# Neural-network predictions for materials that may not exist (not calculations)

compound & space group & system & functional & remark & result \\
\hline
Ge3Pt2Ir & P-3m1 & - & ML-r²SCAN & - & bulk modulus 167 GPa \\
molybdenum telluride (Mo$_{3}$Te$_{5}$) & P-1 & - & ML-r²SCAN & - & plasma frequency 0.95 eV \\
Zr$_{6}$InCo$_{4}$Ag$_{2}$Bi & I4mm & - & ML-r²SCAN & - & plasma frequency 2.24 eV \\
orthorhombic intermetallic Ba₂MgBiSn & No. 36 & - & ML-r²SCAN+rVV10 & - & formation energy -0.83 eV/atom \\
La$_{8}$Sb$_{4}$Te$_{3}$ & C2/m & - & ML-r²SCAN+rVV10 & - & bulk modulus 55 GPa \\
SrHo2Te4 & I-4m2 & Ho vacancy & ML-HSE06 & further charges may be stable; 4f levels left out & transition level above valence band (0/-1) 0.17 eV \\
K$_{2}$GeP$_{2}$ & Ibam & - & ML-r²SCAN and r²SCAN+rVV10 & - & electronic permittivity 5.37 \\
V3Rh on β-Ga2O3(001) & - & - & ML-r²SCAN with HSE06 band edges & this method failed a lab check & electron barrier 0.03 eV \\
hafnium tungsten telluride (Hf$_{4}$WTe$_{5}$) & I4 & (110) surface & ML-r²SCAN+U & - & surface energy 0.38 J/m2 \\
Al$_{0.125}$Ga$_{0.875}$As/In$_{0.5}$Al$_{0.3125}$Ga$_{0.1875}$As$_{0.8125}$P$_{0.1875}$ heterojunction on InP(110) & - & - & ML-HSE06 + spin-orbit coupling & this method failed a lab check & electron barrier from the first layer into the second 0.22 eV \\
bismuth tungsten oxide (Bi$_{2}$W$_{2}$O$_{9}$) & P-1 & bismuth vacancy hopping, ion charge: 3, path: the easiest & ML-r²SCAN on a learned potential's paths & - & migration barrier 2.08 eV \\
face-centered cubic silver & - & dilute solid solution of nickel & ML-r²SCAN & - & heat of solution from its element 0.94 eV \\
amorphous Sb68Te21S11 & - & - & ML-r²SCAN+rVV10 & a learned potential made the glass & density 5.80 g/cm³ \\
rutile-type RuO$_{2}$(100)/rhombohedral GeTe(11-20) Schottky contact & - & - & ML-r²SCAN+rVV10 with HSE06 band edges & this method failed a lab check & electron barrier 0.73 eV \\
Au(111) on SrF2(110) (fluorite structure) & - & - & ML-r²SCAN+rVV10 with HSE06 band edges & - & electron barrier 5.23 eV \\
In$_{0.625}$Al$_{0.375}$As$_{0.625}$Sb$_{0.375}$/In$_{0.4375}$Al$_{0.5625}$As$_{0.75}$Sb$_{0.25}$ heterojunction on InP(001) & - & - & ML-HSE06 + spin-orbit coupling & this method failed a lab check & electron barrier from the first layer into the second 0.14 eV \\